Machine-learning estimates, not calculations

According to ML-r2SCAN+rVV10, SnWO$_{4}$ (010) with a LaInO$_{3}$ (110) overlayer has a work per unit area to separate the interface into two free surfaces of 1.14 J/m^2.